These calculated values have been blurred a little, so none is exact

Within approximate HSE06, the nearest-neighbour pair of one O atom in an interstitial position and an interstitial H atom in monoclinic HfO2 [P21/c] is found to have a pair binding energy (H_i(-1) + O_i(-2) → H_i–O_i(-3)) of -0.08 eV.